# Neural-network predictions for possibly hypothetical materials (not calculations)

Calculations on Mn$_{3}$SiO$_{4}$I$_{2}$ (space group Pnma) with ML-HSE06 yield an electronic permittivity of 3.79.
With ML-HSE06, we obtain for Zn$_{2}$(SeO$_{3}$)F$_{2}$ (space group Pnma) an electronic permittivity of 3.05.
Calculations on RaNb$_{2}$O$_{6}$ (space group C222$_{1}$) with ML-HSE06 yield an electronic permittivity of 4.47.
With ML-r²SCAN, we obtain for NaNbS$_{3}$ (space group Pna2$_{1}$) an electronic permittivity by r2SCAN of 8.6.